# Machine-learning estimates for materials that may not exist (not calculations)

ML-r²SCAN run on SrRhPdSb2 (Cm) finished: volume-normalised absorption cross-section of a small spherical particle in water over 700–1350 nm = 8.55 μm²/μm³
ML-r²SCAN run on Hf-Sc-Ta-Sn compound Hf2ScTaSn2 (R3m) finished: volume-normalised absorption cross-section of a small spherical particle in water over 700–1350 nm = 4.93 μm²/μm³